BiInSe$_{3}$ (R3m), interstitial H (H$_{i}$) by ML-HSE06 (remark: further charges may be stable) → donor level (+1/0) above E$_{v}$ 1.22 eV
Ga$_{32.4}$Na$_{12.6}$O$_{55}$ glass by ML-r²SCAN+rVV10 (remark: a learned potential made the glass) → energy of formation -2.01 eV atom⁻¹
YMg (110) [Pm$\bar{3}$m]/InP (110) [F$\bar{4}$3m] by ML-r²SCAN+rVV10 (remark: this method failed a lab check) → work of separation 2.29 J/m2
ML α-In$_{2}$Se$_{3}$ (tetrahedral In down)/Pd (100) by ML-r²SCAN+rVV10 with HSE06 band edges (remark: this method failed a lab check) → n-SBH 0.42 eV
GaSbTeSe glass (atomic ratio Ga:Sb:Te:Se = 28:22:10:40) by an ML model of a learned potential → density 5.12 g/cm^3
NaBr$_{3}$ (Pnma) by ML-r²SCAN+rVV10 (remark: without LO-TO splitting) → highest-frequency Γ mode without LO–TO splitting 224 cm-1
Nb$_{3}$Ni$_{2}$MoN (P4/nmm) by ML-r2SCAN → average linear thermal expansivity at T = 300 K 7.0 ppm/°C
W$_{2}$CuMnB$_{4}$ (Pmm2) by ML-r2SCAN → plasma frequency ω$_{p}$ 3.57 eV
(010)-oriented C$_{14}$H$_{18}$Cl$_{2}$N$_{2}$O$_{2}$ surface (P$\bar{1}$) by ML-r2SCAN → specific surface energy 0.07 J/m2
FePd (100) [P4/mmm]/Ca$_{3}$BN$_{3}$ (110) [P4/mmm] by ML-r²SCAN+rVV10 (remark: this method failed a lab check) → work of separation 1.74 J/m2
KNaEu2S4O16 (P-3) by ML-r2SCAN → enthalpy of formation -2.09 eV atom⁻¹
β-(In$_{0.125}$Ga$_{0.875}$)$_{2}$O$_{3}$/β-(Al$_{0.625}$Ga$_{0.375}$)$_{2}$O$_{3}$ interface, strained to β-In$_{0.5}$Ga$_{1.5}$O$_{3}$ ($\bar{2}$01) by an ML model of a dielectric-dependent hybrid+SOC (remark: this method failed a lab check) → valence band offset E$_{v}$(β-In$_{0.25}$Ga$_{1.75}$O$_{3}$) − E$_{v}$(β-Al$_{1.25}$Ga$_{0.75}$O$_{3}$) 0.28 eV
K$_{6}$Zn$_{9}$Ge$_{16}$Te$_{26}$Se$_{2}$ (Ibam), T/K = 300 by ML-r2SCAN → phonon thermal conductivity of the isotopically pure crystal 0.47 W m-1 K-1
Cd0.5Mg0.5Te/InAs on In0.25Al0.75As0.25Sb0.75(001) by ML-HSE06+SOC (remark: this method failed a lab check) → valence band offset E$_{v}$(Cd$_{0.5}$Mg$_{0.5}$Te) − E$_{v}$(InAs) -0.27 eV
Hf–La–B–O–N glass (26.9 at.% Hf, 8.2 at.% La, 3.9 at.% B, 39 at.% O and 22 at.% N) by ML-r²SCAN+rVV10 (remark: a learned potential made the glass) → energy of formation -2.90 eV atom⁻¹
Al(001) on CeO2(111) (fluorite structure) by ML-r²SCAN+rVV10 with HSE06 band edges → n-SBH 0.71 eV
Au (001)/ThO$_{2}$ (111) stack by ML-r²SCAN+rVV10 with HSE06 band edges → n-SBH 3.19 eV
SrLaScSiO$_{6}$ (Pc) by ML-r2SCAN → predicted band gap 4.61 eV
NaHg(OCN)3 (Pnma), (111) surface by ML-r2SCAN → specific surface energy 0.16 J/m2
ZnCdTe$_{2}$ (I$\bar{4}$2d), neutral Te vacancy (VTe), Te-rich regime by ML-r²SCAN+rVV10 → defect formation energy 2.96 eV
InAs0.8125Sb0.1875/In0.5625Al0.4375As on GaSb(001) by ML-HSE06+SOC (remark: this method failed a lab check) → valence band offset E$_{v}$(InAs$_{0.8125}$Sb$_{0.1875}$) − E$_{v}$(In$_{0.5625}$Al$_{0.4375}$As) 0.29 eV
(131)-oriented Ga$_{8}$Sb$_{3}$As$_{3}$P$_{2}$ surface (C2) by ML-r²SCAN+rVV10 → ionization energy 5.05 eV
Al with Ir in solid solution (700 K) by ML-r2SCAN → grain-boundary segregation free energy ΔG$_{seg}$ -0.62 eV
Ag$_{2}$AsO$_{4}$ (Fddd) by ML-r2SCAN → enthalpy of formation -0.73 eV atom⁻¹